Estimated by a model fitted to DFT

Within surrogate HSE06, the (Cd_Al + Y_Al) complex in rhombohedral LAO (space group R-3c, #167) is found to have a binding energy (Cd_Al^• + Y_Al^× → (Cd_Al-Y_Al)^•, positive means attraction) of 0.18 eV. Within ML-predicted HSE06, the (Ag_Al + Ti_Al) complex in alpha-aluminum oxide (space group R-3c, #167) is found to have a binding energy (Ag_Al′ + Ti_Al^• → (Ag_Al-Ti_Al)^×, positive means attraction) of 0.79 eV. Within ML-HSE06, the (Al_Hf + As_O) complex in monoclinic hafnia is found to have a binding energy (E_F at midgap, positive means attraction) of 0.86 eV. Within surrogate HSE06, the (Cl_O + F_i) complex in bromellite (beryllia) is found to have a binding energy (Cl_O^• + F_i^× → (Cl_O-F_i)^•, positive means attraction) of 1.05 eV. The (Ge_Ga + Mo_Ga) complex in wurtzite gallium(III) nitride (space group P63mc, #186) was studied in ML-HSE06 (remark: shallow levels aren't counted), where its (+2/+3) defect level above the top of the valence band equals 1.07 eV. N on C's site next to interstitial K in C (space group Fd-3m) was studied in ML-HSE06, where its binding energy (neutral pair from neutral constituents, positive means attraction) equals 3.38 eV. Within ML-predicted HSE06, the (Pd_Ge + O_i) complex in diamond-cubic germanium (remark: shallow levels aren't counted) is found to have a (-1/0) defect level above the top of the valence band of 0.46 eV. The (Ga_P + H_i) complex in zinc-blende indium(III) phosphide was studied in ML-HSE06, where its binding energy (Ga_P^• + H_i^• → (Ga_P-H_i)^••, positive means attraction) equals 0.38 eV. The (K_i + Li_i) complex in 4H-silicon carbide (space group P63mc, #186) was studied in ML-predicted HSE06 (remark: shallow levels aren't counted), where its (0/+2) defect level above the top of the valence band equals 2.49 eV. Within surrogate HSE06, the (As_O + Hf_Zn) complex in IGZO (space group P2/m, #10) (ordered alloy structure) (remark: shallow levels aren't counted) is found to have a (+3/+5) defect level above the top of the valence band of 0.68 eV. Within ML-r²SCAN, titanium diffusing interstitially in zircon-type hafnium orthosilicate (q=+1) is found to have a migration barrier of 0.69 eV. Within surrogate r²SCAN, tantalum diffusing interstitially in zinc-blende ZnS (q=+2) is found to have a migration barrier of 1.19 eV. The (La_In + F_i) complex in cubic indium(III) oxide was studied in estimated HSE06, where its binding energy (E_F at midgap, positive means attraction) equals 0.56 eV. Within ML-r²SCAN, palladium diffusing interstitially in diamond-cubic silicon (q=+1) is found to have a migration barrier of 0.22 eV. Within ML-estimated HSE06, the (Ti_Sc + Li_i) complex in cubic scandia (remark: shallow levels aren't counted) is found to have a (+1/+2) defect level above the top of the valence band of 3.69 eV. Within surrogate HSE06, the (Na_Ga + P_As) complex in cubic gallium(III) arsenide (remark: shallow levels aren't counted) is found to have a (-2/-1) defect level below the bottom of the conduction band of 0.93 eV.